ML-DFT-PBEsol gives niobium(II) oxide in Pm-3m a predicted E_gap of 0.00 eV.

ML-DFT-r2SCAN gives La7InAl7HfO24 in Cm a predicted E_gap of 1.00 eV.

ML-DFT-r2SCAN gives Pd2TiAl in Fm-3m a predicted E_gap of 0.00 eV.

ML-DFT-r2SCAN predicts that Ti11CoB6Sb4C6 in P3m1 has a predicted E_gap of 0.00 eV.

ML-r2SCAN+rVV10 gives HfO(PbO3) in Pbca a predicted E_gap of 1.49 eV.

ML-DFT-r2SCAN gives RbPbNb3TeO12 in P3m1 a predicted E_gap of 2.55 eV.

ML-DFT-r2SCAN predicts that Ba4Fe7O15 in P4/mmm has a predicted E_gap of 0.00 eV.

ML-DFT-r2SCAN gives Hg2Zn3O5 in I4/m a predicted E_gap of 0.48 eV.

ML-r2SCAN+rVV10 predicts that Li2CdBr4 in I-42m has a predicted E_gap of 3.96 eV.

ML-r2SCAN+rVV10 gives In3ClF2 in P21/m a predicted E_gap of 0.00 eV.

ML-DFT-r2SCAN predicts that TaRuTe2 in P2/c has a predicted E_gap of 0.00 eV.

ML-DFT-r2SCAN gives TaRh5 in P2/m a predicted E_gap of 0.00 eV.

ML-r2SCAN+rVV10 gives Ce2Nd3Ni5Sn5H5 in Pnma (remark: 4f levels left out) a predicted E_gap of 0.00 eV.

ML-DFT-r2SCAN predicts that Mn5Al7Zn6Ni6 in Pmmm has a predicted E_gap of 0.00 eV.

ML-DFT-r2SCAN predicts that Pd8ZnAl2 in C2/m has a predicted E_gap of 0.00 eV.

ML-DFT-r2SCAN gives PbMo6S6Cl2 in R-3 a predicted E_gap of 0.80 eV.